Machine-learning estimates for possibly hypothetical materials (not calculations).

Sr2Pt(100) surface in Pnma was studied in ML-r²SCAN, where its tensile surface stress averaged over directions equals 0.82 N/m. tetragonal TiAl(101) grown on hexagonal AgCoO2(0001) was studied in ML-r2SCAN+rVV10, where its shortest distance across equals 2.57 Å.